Surrogate-model predictions

monoclinic ZrO2 [P21/c], Sr on Zr's site next to Ta on Zr's site by ML-estimated HSE06 → stabilization energy of the pair in Sr_Zr(-2) + Ta_Zr(0) → Sr_Zr–Ta_Zr(-2) 0.13 eV
periclase (MgO), Cl atom at an interstitial site beside a V_Mg vacancy by ML-predicted HSE06 → stabilization energy of the pair in v_Mg(0) + Cl_i(+1) → v_Mg–Cl_i(+1) 2.67 eV
rutile GeO2, interstitial N atom directly beside Zn on the Ge sublattice by estimated HSE06 → binding energy (positive if they attract) (Fermi level at mid-gap) 1.64 eV
zinc-blende InP [F-43m], complex of substitutional Se on the P site and the Nb_In substitutional defect at nearest-neighbour separation by surrogate HSE06 → fixed-charge binding energy for Nb_In(0) + Se_P(+1) → Nb_In–Se_P(+1) 0.31 eV